Estimates, from a fitted model

Columns: ML-estimated c-axis length [ångströms]; ML-estimated thermal conductivity k [W/(cm K)]; ML-estimated volume per atom [Å³/atom]; ML-estimated Debye temperature [K]; ML-estimated heat of formation [eV/atom]
P6_3 RbP3Te2S12, 11.30 0.0092 26.2 195 -0.35
I4_1/acd ErS4As, 11.87 0.0208 23.0 258 -1.00
P6/mmm GdFe4.7B0.3, 4.705 0.112 14.30 360 -0.11
P6_3/mmc Al3RhLa10, 9.26 0.0160 31.3 182 -0.37
P4/nmm CeO0.9F0.1BiS2, 14.35 0.0096 21.8 231 -1.90
I-4c2 V2Se2O3, 6.83 0.0223 17.23 251 -1.69
R-3m Dy2GeI2, 24.51 0.0130 32.7 172 -1.37
P6_3/mmc Nb2P0.15As0.85C, 12.10 0.271 13.97 529 -0.76
R-3c ScC6S6, 10.87 0.0339 21.8 238 -0.02
P6_3/m NbCl3, 13.94 0.0242 22.8 223 -1.51
I4/mmm CuBa2Sr2As2O2, 19.85 0.0148 24.0 242 -1.87
P4/mmm NdB2BrO4, 6.85 0.0312 13.86 369 -2.91
P6_3/mmc Co3TmC3, 8.30 0.157 10.54 472 -0.24
P-62m PtMgLa, 3.864 0.133 23.3 200 -0.88
P6/mmm PtNi5, 3.957 1.01 11.71 389 -0.07
P6_3/mmc EuAsSi, 9.69 0.0366 24.3 269 -0.90